Li14Cd7Ge8TeO28 in R-3 by ML-r2SCAN -> electronic permittivity by r2SCAN 3.60
CuNbF8 in P-1 by ML-HSE06, on the structure from r2SCAN+rVV10 -> electronic permittivity in HSE06 2.73
Ba6Sc30Se3N40 in P-3m1 by ML-HSE06 -> electronic permittivity 7.06
Ca3Hf3Te2O15 in I41/a by ML-HSE06 -> electronic permittivity 3.64
Sc6Cu2S3O9 in Cmmm by ML-HSE06 -> electronic permittivity 6.11
Sr3MnSn2O9 in P-3m1 by ML-HSE06 -> electronic permittivity 4.61
Hg3S2F2 in I213 by ML-r2SCAN -> electronic permittivity 5.14
Sr2AlAsO6 in I4/m by ML-r2SCAN -> electronic permittivity 3.82